{"compound": "Sr3PdGe3", "space_group": "C2/m", "system": "(010) surface", "method": "ML-r²SCAN", "vacuum work function [eV]": 3.13}
{"compound": "amorphous Hf37Ga34Ta16Ti13 oxide", "method": "ML-r2SCAN+rVV10", "remark": "a learned potential made the glass", "formation energy per atom (E_form) [eV per atom]": -3.04}
{"compound": "a-SiO2/a-HfO2 (oxide layer: 75% B + 25% Al)", "method": "ML-r²SCAN", "remark": "a learned potential made the glass; this method failed a lab check; the HfO2 is largely crystalline", "ΔVt [V]": -0.107}
{"compound": "rhombohedral aluminum fluoride (10-14) covered by rhombohedral lanthanum aluminate (01-12), lattice match 2", "method": "ML-r2SCAN+rVV10 with HSE06 band edges", "valence-band edge of LaAlO3 above that of AlF3 [eV]": 4.74}
{"compound": "Al4CO4", "space_group": "Cmc21", "system": "N on C's site", "method": "ML-DD-RSH-CAM", "remark": "further charges may be stable", "(+/0) level relative to the valence band maximum [eV]": 5.90}
{"compound": "In0.5625Al0.0625Ga0.375As/In0.5625Al0.4375As0.9375P0.0625 heterostructure on InP(110)", "method": "ML-HSE06+SOC", "remark": "this method failed a lab check", "conduction-band edge of In0.5625Al0.4375As0.9375P0.0625 above that of In0.5625Al0.0625Ga0.375As [eV]": 0.42}
{"compound": "AgMg2AlSe4", "space_group": "Cmmm", "system": "temperature: 300", "method": "ML-r²SCAN", "isotopically pure average lattice thermal conductivity at 300 K (r2SCAN, BTE) [W/m·K]": 1.76}
{"compound": "BaLi2Cu2Sn2PbS8", "space_group": "P-1", "method": "ML-r²SCAN", "bulk modulus [GPa]": 42.8}